These calculated values have been blurred a little, so none is exact.

Estimated activation energy for diffusion (Ea) for the copper–vacancy pair moving on the niobium sublattice in bcc niobium metal (approximate r²SCAN): about 3.24 eV.
This section concerns Mn migration by the vacancy mechanism in Ir (Fm-3m, fcc, on Ir's site, paired with a vacancy of Ir), whose activation energy for diffusion (Ea) in approximate r²SCAN is about 4.17 eV.
Modelling Ga migration by the vacancy mechanism in Co (P63/mmc, hcp, on Co's site, paired with a vacancy of Co) with approximate r²SCAN, one finds that the activation energy for diffusion (Ea) is about 3.09 eV.
Within approximate r²SCAN, the activation energy for diffusion (Ea) for the copper–vacancy pair moving on the silver sublattice in fcc elemental silver comes to about 1.73 eV.
Next is the tin–vacancy pair moving on the silver sublattice in fcc elemental silver, where approximate r²SCAN puts the activation energy for diffusion (Ea) at about 1.1 eV.
Turning to the copper–vacancy pair moving on the tantalum sublattice in bcc tantalum metal, the approximate r²SCAN activation energy for diffusion (Ea) amounts to about 3.74 eV.
For the activation energy for diffusion (Ea) for the gallium–vacancy pair moving on the gold sublattice in fcc gold, the approximate r²SCAN value is 0.34 eV.
Property: activation energy for diffusion (Ea); system: Ag migration by the vacancy mechanism in Ru (P63/mmc, hcp, on Ru's site, paired with a vacancy of Ru); approximate r²SCAN value: about 5.0 eV.
What does approximate r²SCAN give for the activation energy for diffusion (Ea) of the germanium–vacancy pair moving on the aluminum sublattice in fcc aluminum? 1.68 eV.
The approximate r²SCAN activation energy for diffusion (Ea) for the molybdenum–vacancy pair moving on the ruthenium sublattice in hcp ruthenium metal is about 5.32 eV.
With exchange and correlation described by approximate r²SCAN, the activation energy for diffusion (Ea) for the silicon–vacancy pair moving on the ruthenium sublattice in hcp ruthenium metal is 4.32 eV.
Based on approximate r²SCAN, the activation energy for diffusion (Ea) for the copper–vacancy pair moving on the aluminum sublattice in fcc aluminum is estimated at about 1.7 eV.
Approximate r²SCAN predicts the activation energy for diffusion (Ea) for the molybdenum–vacancy pair moving on the niobium sublattice in bcc niobium metal to be about 4.12 eV.
In the case of the copper–vacancy pair moving on the rhodium sublattice in fcc metallic rhodium, the activation energy for diffusion (Ea) from approximate r²SCAN is 3.9 eV.
Next is the gold–vacancy pair moving on the cobalt sublattice in hcp cobalt, where approximate r²SCAN puts the activation energy for diffusion (Ea) at about 2.58 eV.
